Approximate values: calculated results with some random noise added.

The approximate r²SCAN+rVV10 value of the separation work for P63/mmc CaIn2P2(0001) on I-42m Ag2BaGeS4(100) is 1.3 J m⁻².
Turning to Fm-3m Ni(111) on P-6m2 MoP(10-11), the approximate r²SCAN+rVV10 separation work amounts to 5.01 J m⁻².
Based on approximate r²SCAN+rVV10, the separation work for tetragonal Zn3P2 (100) on top of orthorhombic YScO3 (001) is estimated at about 1.4 J m⁻².
For the separation work for R-3c LaAlO3(11-20) on P3121 Te(10-10), the approximate r²SCAN+rVV10 value is 0.4 J m⁻².
Within the approximate r²SCAN+rVV10 approximation, the separation work for cubic Si (110) on top of HfO2 (010) (Pbca) takes the value about 1.65 J m⁻².
Result for monoclinic Ta2Te3 (20-1) on top of TaN (10-11) (P-62m), approximate r²SCAN+rVV10 level, separation work: 0.82 J m⁻².
For the separation work of orthorhombic MgTe2O5 (010) on top of trigonal Pd3P2S8 (0001), approximate r²SCAN+rVV10 yields about 0.58 J m⁻².
